Surrogate-model predictions

Compound  Space group  System  Method  Result
rutile TiO2  P42/mnm  Si on O's site next to interstitial Be  ML-HSE  pair binding energy for Si_O⁶⁺ + Be_i²⁺ -> (Si_O-Be_i)⁸⁺ (energy released on pairing) -0.24 eV
monoclinic zirconium oxide  P2_1/c  Na–Fe defect pair (Na_Zr–Fe_i)  ML-estimated HSE  pair binding energy for neutral defects (energy released on pairing) 7.09 eV
zinc-blende indium(III) phosphide  -  Ti–C defect pair (Ti_In–C_i)  estimated HSE  pair binding energy for Ti_In⁺ + C_i⁰ -> (Ti_In-C_i)⁺ (energy released on pairing) 0.66 eV
A-lanthanum(III) oxide  -  F–Be defect pair (F_O–Be_i)  ML-HSE  pair binding energy for EF = Ev + Eg/2 (energy released on pairing) -0.27 eV
α-quartz SiO2  P3221  C on O's site next to interstitial Cr  surrogate HSE  pair binding energy for C_O⁻ + Cr_i⁰ -> (C_O-Cr_i)⁻ (energy released on pairing) 2.87 eV
rutile SnO2  P42/mnm  P on O's site next to Si on Sn's site  ML-predicted HSE  pair binding energy for P_O³⁺ + Si_Sn⁰ -> (P_O-Si_Sn)³⁺ (energy released on pairing) 2.03 eV
bromellite (beryllia)  -  Cl–P defect pair (Cl_O–P_O)  ML-HSE  pair binding energy for Cl_O⁻ + P_O⁻ -> (Cl_O-P_O)²⁻ (energy released on pairing) 0.38 eV
wurtzite zinc(II) oxide  -  As–N defect pair (As_O–N_O)  surrogate HSE  pair binding energy for As_O⁻ + N_O⁻ -> (As_O-N_O)²⁻ (energy released on pairing) -0.43 eV
zinc-blende ZnS  F-43m  Ag on Zn's site next to Na on Zn's site  ML-estimated HSE  pair binding energy for neutral defects (energy released on pairing) 0.55 eV
c-boron nitride  -  pair made of Mn replacing B and interstitial vanadium  ML-predicted HSE  pair binding energy for n-type limit, EF = Ec (energy released on pairing) 1.94 eV
m-hafnium dioxide  -  Cd–I defect pair (Cd_Hf–I_O)  surrogate HSE  pair binding energy for Cd_Hf⁰ + I_O⁺ -> (Cd_Hf-I_O)⁺ (energy released on pairing) 2.74 eV
rutile germanium oxide  -  Cu–P defect pair (Cu_Ge–P_O)  ML-predicted HSE  pair binding energy for Cu_Ge⁻ + P_O³⁺ -> (Cu_Ge-P_O)²⁺ (energy released on pairing) 4.98 eV
C  Fd-3m  S on C's site next to interstitial Mn  ML-HSE  pair binding energy for p-type limit, EF = Ev (energy released on pairing) -3.36 eV
4H-silicon carbide  -  Au–Cd defect pair (Au_Si–Cd_C)  ML-predicted HSE  pair binding energy for Au_Si⁻ + Cd_C⁻ -> (Au_Si-Cd_C)²⁻ (energy released on pairing) 1.44 eV
rhombohedral perovskite lanthanum aluminum oxide  -  B–Be defect pair (B_Al–Be_Al)  ML-HSE  pair binding energy for neutral defects (energy released on pairing) 0.32 eV
zinc-blende Si0.5Ge0.5  -  Be–O defect pair (Be_Si–O_i), ordered mixed crystal  ML-predicted HSE  pair binding energy for Be_Si²⁻ + O_i⁰ + 2 h⁺ -> (Be_Si-O_i)⁰ (energy released on pairing) 0.35 eV